Learned estimates of DFT results for possibly hypothetical materials

a MnRh₂Ge(1 1 0) slab (Fm3̄m) was studied in ML-DFT (r2SCAN), where its surface energy equals 1.54 J/m2.

WMo₂N₃ (P6̄2m) was studied in ML-DFT-PBEsol, where its estimated band gap equals 0.00 eV.

Within ML-DFT (r2SCAN), CaTa₈Si₃Ir₁₁ (P3̄m1) is found to have a shear modulus of 100 GPa.

Within ML-DFT (r2SCAN), In₈SnBi₂ (Immm) is found to have a shear modulus of 6.8 GPa.

Within ML-r2SCAN+U+rVV10, InCrCl₃ (P1̄) is found to have a hole mass of 3.6 m_e.

Al2Te3 (I41md) was studied in ML-r2SCAN and r2SCAN+rVV10, where its static dielectric constant equals 7.8.

Within ML-hybrid DFT (HSE06), a CsKZnGeAs₂(1 1 1̄) slab (P2₁/c) (from the bulk band edges) is found to have an ionization energy of 3.04 eV.

Within ML-r2SCAN with HSE06's shift, amorphous Si60B22Al12Sc6 oxynitride with 22% N (remark: a learned potential made the glass; this method failed a lab check) is found to have an estimated Tauc gap of 5.30 eV.

Within ML-r2SCAN+rVV10, Sb(0001) on Ti2N(110) (anti-rutile structure) (remark: this method failed a lab check) is found to have a work of separation of 2.35 J/m².

bilayer Au₂S was studied in ML-r2SCAN+rVV10 (remark: this method failed a lab check), where its work of separation equals 0.357 J/m².

Within ML-DFT (r2SCAN), Ag₄Al₃Si₃O₁₂Cl (P4̄3n) is found to have a hole mass of 16.0 m_e.

Rb₂Ce₂SeS₃ (P3m1) was studied in ML-r2SCAN+rVV10, where its formation energy equals -2.10 eV/atom.

Within ML-G0W0 with spin-orbit coupling, SrCaHfTiO6 (F-43m) is found to have an estimated band gap of 4.56 eV.

a CsIn₅S₈(1 0 1̄) slab (C2/m) was studied in ML-DFT (r2SCAN), where its surface energy equals 0.30 J/m2.

an Y₂Ga(2 1 1) slab (I4/mcm) was studied in ML-DFT (r2SCAN), where its work function equals 3.39 eV.

Within ML-r2SCAN+rVV10, PbLa3Zr2Te6 (C2/m) is found to have an estimated band gap of 0.00 eV.

Pt3Al on amorphous ZrO2 with 7 O/nm² between them was studied in ML-DFT (r2SCAN) (remark: a learned potential made the glass; this method failed a lab check), where its effective work function equals 5.61 eV.

Ba₂WO₄ (I4/mmm) was studied in ML-DFT (r2SCAN) (remark: without LO-TO splitting), where its highest zone-center phonon frequency equals 571 cm-1.

Within ML-DFT (r2SCAN), Sn₂SiO₆ (Pmmm) (remark: without LO-TO splitting) is found to have a highest zone-center phonon frequency of 849 cm-1.

Within ML-r2SCAN+rVV10 with HSE06 band edges, antifluorite Mg₂Si(110)/orthorhombic SrV₂O₆(101) is found to have a valence offset (film less substrate) of 3.71 eV.

MgHf₃Zr₂N₆ (C2/m) was studied in ML-DFT (r2SCAN), where its bulk modulus equals 248 GPa.

Within ML-DFT (r2SCAN), a CsCoCu₃Sb₄(1 0 0) slab (P4mm) is found to have a surface energy of 0.40 J/m2.

Ge4Te3Pd2Se9 (Pm) was studied in ML-r2SCAN+rVV10, where its estimated band gap equals 0.00 eV.

Ta₃Re in contact with a-ZrO₂, with 4.5 O/nm² at the interface was studied in ML-DFT (r2SCAN) (remark: a learned potential made the glass), where its unrelaxed work of separation equals 3.74 J/m².

the NiAl(110)/ML PtTe₂ junction was studied in ML-r2SCAN+rVV10, where its unrelaxed work of separation equals 1.08 J/m².

KCeAuSe₃ (Cmcm) was studied in ML-r2SCAN+rVV10 (remark: without LO-TO splitting), where its highest zone-center phonon frequency equals 214 cm-1.

Within ML-DD-RSH-CAM, the O_F defect in aluminium trifluoride (R3̄c) (remark: further charges may be stable) is found to have a transition level above valence band (0/-1) of 8.01 eV.

A neutral Mg vacancy in Mg2Ag5B4 (Pbam) (Mg-rich) was studied in ML-DFT (r2SCAN), where its formation energy equals 1.46 eV.

nickel(II) metavanadate (Pbcn) was studied in ML-HSE06, on the structure from r2SCAN, where its electronic permittivity equals 6.33.

Sr₃LaMg₂ (Pmc2₁) was studied in ML-DFT (r2SCAN), where its bulk modulus equals 19.2 GPa.

Y₆In₂FeRu (P2/m) was studied in ML-DFT (r2SCAN), where its shear modulus equals 29.4 GPa.

The Si_Ga defect in gallium orthovanadate (P1̄) was studied in ML-DD-RSH-CAM (remark: further charges may be stable), where its transition level above valence band (+1/0) equals 4.10 eV.